Compound & Space group & Case & Theory & Remark & Result \\
\hline
rhombohedral IrPd$_{2}$H$_{2}$ & R$\bar{3}$m, #166 & - & ML-DFT (r2SCAN) & - & bulk modulus 213 GPa \\
monoclinic Sc$_{2}$TiPdMoIn & C2/m, #12 & - & ML-DFT (r2SCAN) & - & resistivity at 300 K 81 μΩ cm \\
BaSnTeAs2O10 & P-3 & (10-10) surface & ML-DFT (r2SCAN) & - & ionization potential 7.07 eV \\
SrCO2 & C2 & interstitial O & ML-hybrid DFT (HSE06) & further charges may be stable & transition level above valence band (0/-1) 2.03 eV \\